These calculated values have been blurred a little, so none is exact.

For a system consisting of Ti migration by the interstitial mechanism in ZrSiO4 (I41/amd, zircon-type, charge +4) (remark: In r2SCAN a form with the displaced host atom further from the guest, or the host further rearranged, lies up to 0.6 eV below the lowest compact form), the approximate HSE06 migration barrier along [0 0 1] is 0.4 eV.
Approximate HSE06 barrier to long-range migration in three dimensions for P migration by the vacancy mechanism in ZnTe (F-43m, zinc-blende, on Te's site, paired with a vacancy of Te, charge +1): about 2.06 eV.
Within the approximate r²SCAN approximation, the Em in the (0 0 1) plane for diffusion of interstitial molybdenum in hexagonal boron nitride (q=+2, unpaired electrons: 2) takes the value about 1.9 eV.
Using approximate HSE06, we find that the Em in the (0 0 1) plane for Si migration by the interstitial mechanism in La2O3 (P-3m1, hexagonal, charge 0) is about 1.47 eV.
If you need the barrier to long-range migration in three dimensions for diffusion of interstitial potassium in zincblende zinc telluride (q=+1) (remark: The lowest form's or the saddle's largest moves, in the smaller cell and then in HSE06, add up to over 0.8 Å, so HSE06's value is less sure), approximate r²SCAN gives 1.3 eV.
Result for vacancy-mediated indium diffusion on the zinc sublattice in zincblende zinc sulphide (q=-1), approximate HSE06 level, barrier to long-range migration in three dimensions: 1.90 eV.
The approximate r²SCAN prediction for the barrier to long-range migration in three dimensions of diffusion of interstitial gold in zincblende zinc telluride (q=+1) (remark: The lowest form's or the saddle's largest moves, in the smaller cell and then in HSE06, add up to over 0.8 Å, so HSE06's value is less sure) is 0.1 eV.
With the approximate r²SCAN functional, the barrier to long-range migration in three dimensions for vacancy-mediated molybdenum diffusion on the nickel sublattice in fcc nickel works out to about 1.13 eV.
Q: What is the approximate r²SCAN barrier to long-range migration in three dimensions for diffusion of interstitial vanadium in diamond-cubic carbon (q=+1)? A: about 2.64 eV.
